ML estimates for known or invented materials (not simulated directly).

ML-r²SCAN+D4 gives Cr5Te6S2 in No. 162 a shear modulus of 26 GPa. ML-r2SCAN gives AgHf11 in No. 71 a shear modulus of 55 GPa. ML-r2SCAN gives K2Mo2O3·H2O in No. 12 a shear modulus of 45 GPa. ML-r2SCAN gives ZnInHfN3 in No. 6 a shear modulus of 69 GPa. ML-r2SCAN predicts that Fe4YAl5 in No. 47 has a shear modulus of 70 GPa. ML-r2SCAN gives Y2Pt2Ga in No. 127 a shear modulus of 36 GPa. ML-r2SCAN predicts that La3Ag3Ga8 in No. 71 has a shear modulus of 46 GPa. ML-r²SCAN+rVV10 predicts that BiAuO3 in R3m has a shear modulus of 20 GPa. ML-r2SCAN predicts that Ac2Si2TeO10 in No. 38 has a shear modulus of 52 GPa. ML-r2SCAN gives La3Y6Ag7Pd5Rh6 in No. 1 a shear modulus of 32 GPa. ML-r2SCAN gives YMgFe2 in No. 160 a shear modulus of 34 GPa. ML-r²SCAN+rVV10 predicts that Rb4NaAgO3 in Immm has a shear modulus of 13 GPa. ML-r2SCAN gives Na3Y4Cr5Co2Se10 in No. 166 a shear modulus of 30 GPa. ML-r²SCAN+rVV10 predicts that Zr4Pt7Zn5 in No. 215 has a shear modulus of 39 GPa. ML-r2SCAN predicts that NiMoO3 in No. 167 has a shear modulus of 92 GPa. ML-r²SCAN+U+rVV10 predicts that Cs4MnBr6 in R-3c has a shear modulus of 8 GPa. ML-r²SCAN+rVV10 gives LiIr2Te4 in No. 166 a shear modulus of 22 GPa. ML-r2SCAN gives Sb5IrSe4 in No. 87 a shear modulus of 31 GPa. ML-r²SCAN+rVV10 gives Mn2VTe6 in No. 148 a shear modulus of 16 GPa. ML-r2SCAN predicts that Cu2Au4AlSn in No. 166 has a shear modulus of 17 GPa. ML-r²SCAN+rVV10 gives La3As2Cl2 in No. 166 a shear modulus of 20 GPa. ML-r2SCAN gives Zr2Ta3Si4 in No. 71 a shear modulus of 118 GPa. ML-r²SCAN+rVV10 predicts that Rb3Ca2NpS6 in No. 12 has a shear modulus of 23 GPa. ML-r2SCAN predicts that HfTa3Zn2 in No. 42 has a shear modulus of 75 GPa.